Provenance: each value below was estimated by a machine-learned model emulating the named method, and none was calculated or measured. Some random noise has been added.

ML-estimated HSE06 | a single N interstitial next to one Na atom in place of a host In atom in InGaZnO4 (P2/m) | pair binding strength (energy by which the neutral pair lies below its separate neutral constituents) | 2.06 eV
We report the ML-estimated HSE06 pair binding strength (energy by which the neutral pair lies below its separate neutral constituents) for one Cu atom in place of a host Ti atom immediately neighbouring the Zr_i defect in tetragonal SrTiO3 as 8.10 eV.
Here the dopant segregation energy (best interface site relative to the semiconductor interior, negative if the interface is preferred) for a single Te atom replacing Si where ScGa3 meets Si(110) (remark: an idealized interface) is given by ML-estimated r2SCAN as about -3.46 eV.
Evaluating the work of separation (relaxed, with the impurity staying on whichever surface gives the lower energy) for the Cu(111)/rutile-type RuO2(110) junction incorporating a sheet density of 2.6e14 Si atoms per cm² (remark: not checked against measurements) with ML-estimated r2SCAN gives about 1.6 J/m2.
At the ML-estimated HSE06 level, the attachment energy (one extra neutral interstitial joining a neutral cluster, positive if bound) for a single Ga3V defect in germanium with Li at an interstitial site attached is 1.5 eV.
Entry for the Cr interstitial with one Ti atom in place of a host Si atom as its nearest neighbour in silicon: ML-estimated HSE06 neutral-pair binding energy (positive when the pair is more stable than its separate neutral parts) = about 1.8 eV.
With exchange and correlation described by ML-estimated r2SCAN, the solute segregation energy (energy with the dopant at its preferred interface site less that with it in the semiconductor) for EuSi2 on Si(001) with an extra vanadium atom between lattice sites at the interface (remark: an idealized interface) is -2.8 eV.
For Nb(110)/N-ended ε-Fe2N-type Ta2N(-12-11) with 7.8e14 Ti atoms per square centimetre between film and substrate (remark: this method has passed no lab check, and failed one on pairs that react), we find the ML-estimated r2SCAN+rVV10 work of adhesion (energy per area to part the interface into relaxed surfaces, leaving the impurity where the energy is lower) to be about 3.60 J/m².
The ML-estimated HSE06 prediction for the binding energy (cost of moving the two defects far apart, all species neutral) of Re occupying one Ga site paired with the As-on-Ga substitution at nearest-neighbour distance in wurtzite GaN is -0.11 eV.
The impurity-modified work of separation that ML-estimated r2SCAN assigns to the Pd(001)/RuO2(110) (rutile structure) junction incorporating O at 1/2 monolayer coverage (remark: not checked against measurements) is 1.8 J/m².
Entry for Al on the Si sublattice placed at the CaSi-on-Si(110) interface (remark: an idealized interface): ML-estimated r2SCAN segregation energy per atom (most stable interface position minus a position inside the semiconductor) = -0.6 eV.
Property: pair dissociation energy (energy needed to split the neutral pair into isolated neutral defects); system: interstitial vanadium paired with substitutional Ge on the Cu site at nearest-neighbour distance in Cu2O; ML-estimated HSE06 value: about 0.7 eV.
We consider RuO2(100) (rutile structure) covered first with H impurities at 8.4e14 cm⁻² and then with Pt(001) (remark: this method has passed no lab check, and failed one on pairs that react), for which the ML-estimated r2SCAN+rVV10 impurity-modified work of separation is about 1.4 J/m2.
In the case of one Li atom in an interstitial position at the CaGe/Ge(001) interface (remark: an idealized interface), the energy of segregation (dopant at the optimal interface site minus dopant in the semiconductor) from ML-estimated r2SCAN is -0.23 eV.
The short answer is that the ML-estimated HSE06 binding energy for one Se atom in place of a host S atom and Mn occupying one Mo site on neighbouring sites in bulk 2H-MoS2 (remark: all defects neutral) is 0.3 eV.
